At the ML-r2SCAN+rVV10 level, amorphous SrO/Al2O3-doped SiO2 (9.6 mol% SrO and 7 mol% Al2O3) (remark: a learned potential made the glass) shows a mean bond length of 1.779 Å.
According to ML-DFT (r2SCAN), amorphous W72B23N5 (remark: a learned potential made the glass) has a mean bond length of 2.683 Å.